Learned estimates of DFT results (not simulated directly):

compound & space group & case & theory & remark & result \\
\hline
(141) Ba2SiSe2O2 surface & Ibam & - & ML-r2SCAN meta-GGA & - & ionization energy 4.59 eV \\
fcc Au & - & dilute Ga impurity & ML-r2SCAN meta-GGA & - & heat of solution from its element -0.22 eV \\
NaSn3 & Pc & neutral Vac_{Sn} defect, Sn-rich chemical potentials & ML-r2SCAN meta-GGA & - & formation energy 0.76 eV \\
TiPd14In & P4/mmm & - & ML-DFT (PBEsol) & - & bulk modulus 195 GPa \\
glassy Si–As–Se (40 at.% Si, 27 at.% As and 33 at.% Se) & - & - & ML-r²SCAN with HSE06's shift & a learned potential made the glass; this method failed a lab check & estimated Tauc gap 1.71 eV \\
CoTiF6 & Cmmm & - & ML-r²SCAN+U & - & estimated band gap 2.89 eV \\
CdZnTe2(001) contacted by NiSi2 & - & - & ML-r2SCAN meta-GGA & - & interface energy 0.97 J/m² \\
interface between NiAl(110) and MgAl2O4(001) & - & - & ML-r²SCAN+rVV10 & this method failed a lab check & work of separation 0.65 J/m² \\
ZnAlON & Pca21 & Al vacancy & ML-HSE06 hybrid DFT & further charges may be stable & transition level above valence band (0/-1) 2.17 eV \\
WS2 monolayer covered by amorphous Hf0.7Tm0.3O1.85 & - & - & ML-r²SCAN with hybrid band edges & a learned potential made the glass; this method failed a lab check; 4f levels left out & electron barrier 2.29 eV \\
interface between CuPd(110) and Al-ended LiAlO2(101) & - & - & ML-r²SCAN+rVV10 with HSE06 band edges & - & electron barrier 3.56 eV \\
V3Ga6Fe3Mo4Pt15 & Cmmm & - & ML-r2SCAN meta-GGA & - & shear modulus 96 GPa \\
BaGeO3 & C2/c & Sb_{Ge} defect & ML-HSE06 hybrid DFT & further charges may be stable & transition level above valence band (0/-1) 3.49 eV \\
(103) Mn4Ni15Zn surface & P4/mmm & - & ML-r2SCAN meta-GGA & - & surface energy 2.36 J/m2 \\
BaCaGe2P2 & P-3m1 & - & ML-HSE06 hybrid DFT & - & estimated band gap 0.00 eV \\
glassy Al0.59Bi0.26Te0.15Ox & - & - & ML-r2SCAN meta-GGA & a learned potential made the glass & static dielectric constant 14.0 \\
interface between Os(0001) and Pd-ended PdCoO2(0001) & - & - & ML-r²SCAN+rVV10 & this method failed a lab check & work of separation 5.34 J/m² \\
MoS2(0001) [P6_3/mmc] grown on InTaO4(010) [P2/c] & - & - & ML-r²SCAN+rVV10 with HSE06 band edges & - & valence offset (film less substrate) 2.07 eV \\
PbTi0.75Hf0.25O3/Sr0.5Pb0.5Sn0.25Ti0.75O3 interface on a (001) AgNbO3 substrate & - & - & an ML model of a dielectric-dependent hybrid + spin-orbit coupling & this method failed a lab check & electron barrier from the first layer into the second 0.14 eV \\
K-doped Au at 550 K & - & - & ML-r2SCAN meta-GGA & - & free energy of segregation to grain boundaries -0.98 eV \\
(10-12) Hf5Al5In4P3N3 surface & P-3m1 & - & an ML model of the study of adsorption in HSE06 (starting from r²SCAN's structures) & - & adsorption energy of H by HSE06 -0.55 eV \\
K2Mn3CoP5H4O16 & R-3m & - & ML-r²SCAN+U & without LO-TO splitting & highest zone-center phonon frequency 2622 cm-1 \\
MgNb2O6 & P2_1/c & temperature: 300 K & ML-r2SCAN meta-GGA & - & isotopically pure lattice thermal conductivity 4.9 W/(m K) \\
BaMo4O8(PO4)2 & I-42m & interstitial H & ML-r²SCAN with HSE06 band edges & further charges may be stable & transition level above valence band (0/-1) 2.80 eV \\
FeCu3Be2 & P4/mmm & (110) surface & ML-r2SCAN meta-GGA & - & work function 4.87 eV \\
Mo5Ge3(110) [I4/mcm] contact on Cu3AsS4(010) [Pmn2_1] & - & - & ML-r²SCAN+rVV10 with HSE06 band edges & this method failed a lab check & electron barrier 0.43 eV \\
glassy yttrium lutetium oxide (Lu/(Y+Lu) = 0.24) & - & - & ML-r²SCAN+rVV10 & a learned potential made the glass & formation energy -3.77 eV/atom \\
crystalline Zr3ScC4 on amorphous ZrO2 & - & - & ML-r2SCAN meta-GGA & a learned potential made the glass; this method failed a lab check & effective work function 3.63 eV \\
(02-21) Ca2IrAl surface & R3m & - & ML-DFT (PBEsol) & - & work function 3.00 eV \\
(110) Mn2C surface & Pbcn & - & ML-r2SCAN meta-GGA & - & work function 3.71 eV \\
Li2HfF6 & P-31m & F on Hf's site, in the growth that favours it most & ML-r²SCAN with HSE06 band edges & further charges may be stable & formation energy with Fermi level in mid gap 2.32 eV \\
Cu & Fm-3m & dilute Ta solute & ML-r2SCAN meta-GGA & - & heat of solution from its element 1.39 eV \\